A fitted model's guesses.

At the ML-r²SCAN level, Co0.37B0.25Ti0.25Si0.13 metallic glass (remark: a learned potential made the glass) shows a ΔE_f of -0.4 eV per atom. At the ML model of a dielectric-dependent hybrid + spin-orbit coupling level, BaSnO3/LaAlO3 on NdGaO3(001) (remark: this method failed a lab check) shows an E_v(BaSnO3) - E_v(LaAlO3) of -0.7 eV. According to ML-r²SCAN, Ca15Zn4BeO20 (P1) (remark: without LO-TO splitting) has a top zone-centre optical mode of 660 cm^-1. At the ML model of a learned potential level, a-Se0.63Te0.14Sb0.13Mg0.1 shows a density of 4.7 g cm⁻³. According to ML-r2SCAN+rVV10, C20H24Cl4N2O4Pd (P-1) has a hole effective mass m_h* of 16 m_0. At the ML-r²SCAN level, the (1 0 6) surface plane of Sr3ZrAlPd2Pt2 (P4/mmm) shows a surface formation energy of 0.8 J/m2. At the ML-r2SCAN with hybrid band edges level, N0.6Ta0.4O1.9 on top of SiGe3 (remark: a learned potential made the glass; this method failed a lab check) shows a conduction band offset (CBO, N0.6Ta0.4O1.9 minus SiGe3) of 1.1 eV. According to ML-r2SCAN+rVV10, amorphous P28S34Se38 (remark: a learned potential made the glass) has a density of 3.0 g cm⁻³.